Sc(0001) on TiN(001) (rock salt structure) by ML-r²SCAN+rVV10 (remark: this method failed a lab check) => metal–substrate work of adhesion W$_{a}$ (not exceeding 2σ_metal) 2.74 J/m^2
BiSbS4 (space group I41/amd), interstitial S, in the growth that favours it most by ML-r²SCAN with HSE06 band edges (remark: further charges may be stable) => formation energy at the VBM for charge state +2 -0.85 eV
Au$_{4}$GaMn (space group P$\bar{1}$) by ML-r2SCAN => ρλ 16.3 ×10⁻¹⁶ Ω m²
Sr$_{6}$Ca$_{12}$ZrCu$_{2}$Si$_{9}$Pd$_{4}$ (space group Pmm2) by ML-r2SCAN => interband imaginary permittivity ε″ at 3 eV 9.6
BaAg$_{2}$O$_{2}$ (space group P$\bar{3}$m1) by ML-r2SCAN => ω$_{LO}$,max 499 cm-1
Be$_{2}$Zn$_{6}$TeO$_{11}$ (space group Cc) by ML-r2SCAN => hole effective mass along the c axis 5.0 m₀
LaPdAgIn (space group P$\bar{6}$m2) by ML-r2SCAN => transverse sound velocity 1.77 km/s
AsCu$_{2}$Au$_{8}$ (space group C2/m) by ML-r2SCAN => universal elastic anisotropy (A$_{U}$) 1.71